HgInAlO4(10-3) slab (P21, no. 4), from the bulk band edges
functional: ML-HSE06
ionization energy: 7.5 eV

ordered Mg0.25Hg0.75Se (P-43m, no. 215)
functional: ML-r2SCAN+rVV10
formation energy per atom: -0.5 eV/atom

HfTiMo (P3m1, no. 156)
functional: ML-r²SCAN
remark: without LO-TO splitting
highest-frequency Γ mode without LO–TO splitting: 250 cm^-1

ScTi2N2(310) slab (C2/m, no. 12)
functional: ML-r²SCAN
E_surf: 1.7 J/m²

HfGaSn (Cmcm)
functional: ML-r²SCAN
formation energy per atom: -0.3 eV/atom

1L-HfSe2 contacted by Ta(110)
functional: ML-r2SCAN+rVV10
work per unit area to rigidly separate the interface: 1.9 J/m²

MgNiO3 (P63/mmc, no. 194)
functional: ML-r2SCAN+U
electron effective mass: 1.3 m_0

La9FeBi4O21(001) slab (Pnma, no. 62), from the bulk band edges
functional: ML-r2SCAN+U
ionization energy: 4.3 eV

K2TiO2Se (Pmn21)
functional: ML-r²SCAN
formation energy per atom: -2.3 eV/atom

ZrMo2C3 (R-3m)
functional: ML-r²SCAN
formation energy per atom: -0.3 eV/atom

AcAl (Pm-3m, no. 221)
functional: ML-r²SCAN
plasma frequency: 3.6 eV

RbOSe3 (C2/c)
functional: ML-HSE06
ε_inf: 4.6

Sc2CF2 (P-3m1, no. 164), Zn_Sc defect
functional: ML-HSE06
remark: further charges may be stable
(0/+) defect level above the top of the valence band: 0.3 eV

SiZrO4/1L-MoS2 insulator-semiconductor interface
functional: ML-r2SCAN with hybrid band edges
remark: a learned potential made the glass; this method failed a lab check
CBO (SiZrO4 relative to MoS2): 2.2 eV

Cu3SbTe4 (I-42m, no. 121)
functional: ML-r2SCAN+rVV10
bulk elastic modulus: 57 GPa

In0.4375Ga0.5625As0.1875P0.8125–AlAs1−xSbx (x = 0.5) heterointerface on a (001) GaAs substrate
functional: ML-HSE06 + spin-orbit coupling
remark: this method failed a lab check
band offset CBM(AlAs0.5Sb0.5) − CBM(In0.4375Ga0.5625As0.1875P0.8125): 0.0 eV

KTmZrSe4 (P2/c, no. 13)
functional: ML-r²SCAN
εs: 17

Ti2VTc(311) slab (Fm-3m, no. 225)
functional: ML-r²SCAN
work function: 3.7 eV

La3YS5 (Pnma), neutral S vacancy, S-rich
functional: ML-r²SCAN
defect formation energy: 4.6 eV

Ni(111)/AlN(10−10) (wurtzite type) interface
functional: ML-r2SCAN+rVV10 with HSE06 band edges
n-SBH: 3.2 eV

ScMo3Be4Al4 (R-3m, no. 166)
functional: ML-r²SCAN
ρ(300 K): 29 micro-ohm cm

Tl2ZrSe3(10-1) slab (P21/m, no. 11)
functional: an ML model of the study of adsorption in HSE06+D4 (starting from r2SCAN+rVV10's structures)
sulfur adsorption energy E_ads at the HSE06-D4 level: 0.5 eV

In0.0625Al0.75Ga0.1875N–Mg0.0625Cd0.125Zn0.8125O heterointerface on a (10−10) Al0.1875Ga0.8125N substrate
functional: ML-HSE06 + spin-orbit coupling
remark: this method failed a lab check
band offset VBM(In0.0625Al0.75Ga0.1875N) − VBM(Mg0.0625Cd0.125Zn0.8125O): -0.5 eV

Pm-3m HoHg(111) on Fm-3m Rb2Te(111)
functional: ML-r2SCAN+rVV10
remark: this method failed a lab check
ideal work of separation: 0.7 J/m²